Surrogate-model predictions for possibly hypothetical materials:

Q: What does ML-r2SCAN meta-GGA give for Ti4Cr2Se3As3 in C2/c?
A: The resistivity times mean free path along best axis is 29 ×10⁻¹⁶ Ω m².

Q: What does ML-r2SCAN meta-GGA give for Ba4B2ON4 in Cmce?
A: The volume is 19 Å³/atom.

Task: estimate the ML-r2SCAN shifted to the HSE06 gap result for lithium scandium oxide in R-3m.
Answer: refractive index at 589 nm 1.9

Q: What does ML-r2SCAN meta-GGA give for La2Co2AsGeC in Cm?
A: The mean interband ε2 from 800 to 2500 nm is 25.